Estimated by a model fitted to DFT

zinc-blende GaP (space group F-43m), Mn_i interstitial beside substitutional silicon on the phosphorus sublattice by ML-HSE06 (remark: shallow levels aren't counted) → +1/0 level, VBM-referenced 0.91 eV
cubic BN, C on B's site next to P on N's site by surrogate HSE06 → binding energy (positive if they attract) (Fermi level at the valence band's top) 0.26 eV
ZnS, F atom at an interstitial site in charge state -1, zinc-blende by ML-predicted r2SCAN → rate-limiting migration barrier 1.16 eV
diamond cubic Si (space group Fd-3m), Ti on Si's site next to Y on Si's site by ML-estimated HSE06 → binding energy (positive if they attract) (between neutral defects) 0.54 eV
β-Ga2O3, complex of calcium on the gallium site and interstitial manganese by ML-HSE06 → charge-conserving binding energy for Ca_Ga(-1) + Mn_i(+2) → Ca_Ga–Mn_i(+1) 1.02 eV
monoclinic HfO2, one Be atom in an interstitial position and substitutional Mg on the Hf site on neighbouring sites by ML-predicted HSE06 → defect-pair binding energy for Mg_Hf(-2) + Be_i(+2) → Mg_Hf–Be_i(0) 1.91 eV
alpha-Al2O3, Sb on the Al sublattice directly beside a single O vacancy by estimated HSE06 → charge-conserving binding energy for Sb_Al(+1) + v_O(0) → Sb_Al–v_O(+1) 2.51 eV
cubic BAs (space group F-43m), Mg on B's site next to interstitial F by surrogate HSE06 → binding energy when E_F lies at mid-gap 0.23 eV
cubic In2O3, O interstitial beside a S atom occupying an O site by surrogate HSE06 (remark: shallow levels aren't counted) → (+5/+2) level measured from the valence band maximum 0.91 eV
HfZrO4 (space group Pc), Zn_Hf substitution next to a H_i interstitial, an ordered alloy by estimated HSE06 (remark: shallow levels aren't counted) → energy of the -3/-5 transition above the valence band top 5.54 eV
InGaZnO4 (space group P2/m), nearest-neighbour pair of Ta at a site normally held by In and Y at a site normally held by In, an ordered alloy by surrogate HSE06 → fixed-charge binding energy for Ta_In(+2) + Y_In(0) → Ta_In–Y_In(+2) 0.17 eV
wurtzite GaN, Sr occupying one Ga site and one P atom in place of a host Ga atom on neighbouring sites by surrogate HSE06 → complex binding energy, P_Ga(+2) + Sr_Ga(0) → P_Ga–Sr_Ga(+2) 0.79 eV